Estimates, from a fitted model

Each compound, then its ML-estimated bandgap [eV]
Ce0.69Tb0.31ClO: 2.85
Zn0.99Ga0.01As0.02Se0.98: 2.54
Al0.6In0.4N: 3.23
Tm3InO6: 4.53
B4.28O0.72H8C3: 5.35
KIn2Se3Br (Fd-3m, #227): 2.16
Li0.1Ca0.9O: 6.87
CdSe0.29Te0.71: 1.40
Rb4BiP3Se7: 1.54
SrKAl5O9 (P2_1/c, #14): 5.91
Er(AlS2)3: 3.05
Sm0.03Nd1.97Hf2O7: 5.02
Ag2Hg3(GeS4)2: 2.03
Mn2Sb2Se3O2: 1.29
HgCl1.6Br0.4: 3.95
Si0.95Ge0.05O2: 8.18